Rough figures, taken from calculations and perturbed at random.

The interface segregation energy E_seg with respect to bulk Si obtained with approximate DFT-r2SCAN for Sb substituting for Ge or Si at the Si0.75Ge0.25/Si(110) heterointerface (impurity sheet density 1.19×10¹⁴ cm⁻²) (remark: the alloy is an ordered stand-in) is about -0.08 eV.
The approximate DFT-HSE06 interface segregation energy E_seg with respect to bulk Ge for Si in place of Ge at the interface of GaAs on Ge(110) (1.46×10¹⁴ per cm²) is 0.00 eV.
The approximate DFT-r2SCAN prediction for the interface segregation energy E_seg with respect to bulk Ge of Be_Ge at the GaAs/Ge(001) heterointerface (impurity sheet density 0.78×10¹⁴ cm⁻²) is about -0.62 eV.
We consider In0.25Ga0.75N on GaN(0001) with H incorporated interstitially at the interface (impurity sheet density 0.95×10¹⁴ cm⁻²), for which the approximate DFT-r2SCAN energy of segregation to the interface from within In0.25Ga0.75N is about 0.0 eV.
The value we adopt for the approximate DFT-r2SCAN energy of segregation to the interface from within InP of S in place of As or P at the interface of In0.5Al0.5As on InP(001) (0.72×10¹⁴ per cm²) is about 0.03 eV.
The short answer is that the approximate DFT-r2SCAN energy of segregation to the interface from within Al0.5Ga0.5As for the In-for-Al or In-for-Ga substitution at the heterointerface of Al0.5Ga0.5As on (001)-oriented GaAs (impurity sheet density 0.78×10¹⁴ cm⁻²) is about 0.0 eV.
According to approximate DFT-r2SCAN, the energy of segregation to the interface from within In0.5Ga0.5As for Sb in place of As or P at the interface of In0.5Ga0.5As on InP(001) (0.72×10¹⁴ per cm²) equals 0.02 eV.
The energy of segregation to the interface from within Si0.5Ge0.5 that approximate DFT-HSE06 assigns to the Si0.5Ge0.5/Si(110) interface containing Br interstitials (impurity sheet density 1.19×10¹⁴ cm⁻²) (remark: another sort of site lies lower; the alloy is an ordered stand-in) is about 0.0 eV.
For Pb in place of Ge or Si at the interface of Si0.5Ge0.5 on Si(111) (1.95×10¹⁴ per cm²) (remark: the alloy is an ordered stand-in), approximate DFT-HSE06 gives the interface segregation energy E_seg with respect to bulk Si as about -0.10 eV.
With exchange and correlation described by approximate DFT-r2SCAN, the interface segregation energy E_seg with respect to bulk Ge for Al in place of Ge at the interface of GaAs on Ge(110) (1.46×10¹⁴ per cm²) is -0.2 eV.
System: Zn_Si at the GaP/Si(001) heterointerface (impurity sheet density 1.69×10¹⁴ cm⁻²); functional: approximate DFT-HSE06; interface segregation energy E_seg with respect to bulk Si: about -1.0 eV.
The value we adopt for the approximate DFT-HSE06 energy of segregation to the interface from within Si0.5Ge0.5 of N substituting for Ge or Si at the Si0.5Ge0.5/Si(110) heterointerface (impurity sheet density 1.19×10¹⁴ cm⁻²) (remark: another sort of site lies lower; the alloy is an ordered stand-in) is about 0.05 eV.
What does approximate DFT-r2SCAN give for the energy of segregation to the interface from within Al0.25Ga0.75N of Bi_N at the Al0.25Ga0.75N/GaN(0001) interface (impurity sheet density 0.95×10¹⁴ cm⁻²)? about -0.28 eV.
When In substituting for Ge or Si at the Si0.5Ge0.5/Si(110) heterointerface (impurity sheet density 0.6×10¹⁴ cm⁻²) (remark: the alloy is an ordered stand-in) is treated with approximate DFT-r2SCAN, the interface segregation energy E_seg with respect to bulk Si is -0.2 eV.
If you need the interface segregation energy E_seg with respect to bulk Ge for boron substituted for germanium or silicon at the interface of Ge grown on Si(001) (impurity sheet density 1.69×10¹⁴ cm⁻²), approximate DFT-HSE06 gives about 0.14 eV.
